# ML estimates for real and hypothetical materials (not calculations)

With ML-r2SCAN, we obtain for amorphous Hf63Al19Fe18 oxide (remark: a learned potential made the glass) a static dielectric constant of 17.0. With ML-r2SCAN, we obtain for glassy (SiO2)0.8(Sc2O3)0.111(HfO2)0.089 (remark: a learned potential made the glass) a static dielectric constant of 6.37. Calculations on glassy (ZrO2)0.616(HfO2)0.221(Al2O3)0.093(Y2O3)0.07 with ML-r2SCAN (remark: a learned potential made the glass) yield a static dielectric constant of 20.2. With ML-r2SCAN, we obtain for glassy La0.56Hf0.44O0.989N0.487 (remark: a learned potential made the glass) a static dielectric constant of 24.7. With ML-r2SCAN, we obtain for glassy (SiO2)0.837(Al2O3)0.099(Y2O3)0.035(B2O3)0.029 (remark: a learned potential made the glass) a static dielectric constant of 4.84. Calculations on amorphous Ba64Zn17Si15B4 oxide with ML-r2SCAN (remark: a learned potential made the glass) yield a static dielectric constant of 14.9. Calculations on glassy (In2O3)0.887(GeO2)0.113 with ML-r2SCAN (remark: a learned potential made the glass) yield a static dielectric constant of 15.7. With ML-r2SCAN, we obtain for amorphous Ge15Te54Se31 (remark: a learned potential made the glass) a static dielectric constant of 20.2. With ML-r2SCAN, we obtain for glassy (HfO2)0.74(Nb2O5)0.116(MgO)0.104(Ga2O3)0.04 (remark: a learned potential made the glass) a static dielectric constant of 19.1. Calculations on glassy Si23C23H54 (at.%, ρ = 1.864 g/cm³) with ML-r2SCAN (remark: a learned potential made the glass) yield a static dielectric constant of 5.35. Calculations on glassy Hf27Ge27Te46 with ML-r2SCAN (remark: a learned potential made the glass) yield a static dielectric constant of 21.5. With ML-r2SCAN, we obtain for glassy Hf0.62Al0.22Y0.16O0.759N0.701 (remark: a learned potential made the glass) a static dielectric constant of 20.7. With ML-r2SCAN, we obtain for glassy Si34As36Se30 (remark: a learned potential made the glass) a static dielectric constant of 9.4. Calculations on glassy Zn17Se83 with ML-r2SCAN (remark: a learned potential made the glass) yield a static dielectric constant of 10.4. Calculations on glassy Zr0.65Ba0.17Hf0.18O1.495N0.223 with ML-r2SCAN (remark: a learned potential made the glass) yield a static dielectric constant of 21.3. Calculations on glassy (In2O3)0.514(B2O3)0.215(Ga2O3)0.14(SnO2)0.131 with ML-r2SCAN (remark: a learned potential made the glass) yield a static dielectric constant of 13.0. Calculations on glassy (La2O3)0.32(HfO2)0.639(Y2O3)0.041 with ML-r2SCAN (remark: a learned potential made the glass) yield a static dielectric constant of 22.0. With ML-r2SCAN, we obtain for glassy Ge13Te65Se22 (remark: a learned potential made the glass) a static dielectric constant of 24.7. With ML-r2SCAN, we obtain for glassy Hf0.75Al0.25O0.786N0.726 (remark: a learned potential made the glass) a static dielectric constant of 21.2. Calculations on glassy Sr46H54 (ρ = 2.042 g/cm³) with ML-r2SCAN (remark: a learned potential made the glass) yield a static dielectric constant of 11.6. Calculations on glassy Bi0.57Si0.43O0.912N0.535 with ML-r2SCAN (remark: a learned potential made the glass) yield a static dielectric constant of 18.6. Calculations on glassy (Nb2O5)0.562(TiO2)0.203(SiO2)0.125(WO3)0.109 with ML-r2SCAN (remark: a learned potential made the glass) yield a static dielectric constant of 20.2. Calculations on glassy Hf0.57Al0.43O1.458N0.218 with ML-r2SCAN (remark: a learned potential made the glass) yield a static dielectric constant of 15.8. Calculations on glassy (ZrO2)0.947(Y2O3)0.053 with ML-r2SCAN (remark: a learned potential made the glass) yield a static dielectric constant of 23.7. Calculations on glassy Ge29Sb33Te9Se29 with ML-r2SCAN (remark: a learned potential made the glass) yield a static dielectric constant of 30.1. Calculations on glassy (Al2O3)0.466(SiO2)0.496(Y2O3)0.038 with ML-r2SCAN (remark: a learned potential made the glass) yield a static dielectric constant of 7.19. Calculations on glassy Sb57Te15Se28 with ML-r2SCAN (remark: a learned potential made the glass) yield a static dielectric constant of 41.8. With ML-r2SCAN, we obtain for amorphous Hf49La33Si11Ba7 oxide (remark: a learned potential made the glass) a static dielectric constant of 18.5. With ML-r2SCAN, we obtain for amorphous Zr38Hf28Ta21Y13 oxide (remark: a learned potential made the glass) a static dielectric constant of 21.1. Calculations on amorphous Si81B19 oxynitride with 20% N with ML-r2SCAN (remark: a learned potential made the glass) yield a static dielectric constant of 4.35. Calculations on glassy (In2O3)0.481(SnO2)0.326(ZnO)0.193 with ML-r2SCAN (remark: a learned potential made the glass) yield a static dielectric constant of 15.7. Calculations on glassy (BaO)0.734(Nb2O5)0.266 with ML-r2SCAN (remark: a learned potential made the glass) yield a static dielectric constant of 14.6.